3C-SiC(001) covered by Hf5Si3 | ML-DFT (r2SCAN) | interface energy 1.9 J m⁻²